Estimated by a model fitted to DFT

When orthorhombic FeAl3Si2(100) with a tetragonal IrO2(100) overlayer is calculated with ML-r2SCAN+rVV10, the work of separation is 4.95 J/m². When orthorhombic TaB(001) with a hexagonal MnAs(10-10) overlayer is calculated with ML-r2SCAN+rVV10, the work of separation is 2.58 J/m².